ML-r²SCAN predicts that Sb4GaPSe2 (space group P2/m, no. 10) has an interband ε2 (3 eV) of 16.3.

ML-r²SCAN predicts that SnCoIrRh (space group F-43m, no. 216) has an interband ε2 (3 eV) of 15.2.

ML-r²SCAN predicts that Rh2MnTh (space group Fm-3m, no. 225) has an interband ε2 (3 eV) of 16.4.

ML-r²SCAN predicts that ThZr15Sb3As2P (space group Pm) has an interband ε2 (3 eV) of 13.9.

ML-r2SCAN+rVV10 predicts that CaAgTe3As3 (space group P-31m) has an interband ε2 (3 eV) of 15.5.

ML-r²SCAN gives Al6AuSr (space group P4/mmm, no. 123) an interband ε2 (3 eV) of 22.1.

ML-r²SCAN predicts that PtAgVTa (space group F-43m, no. 216) has an interband ε2 (3 eV) of 20.2.

ML-r²SCAN predicts that ZnTa2Ti2 (space group Fmmm, no. 69) has an interband ε2 (3 eV) of 15.6.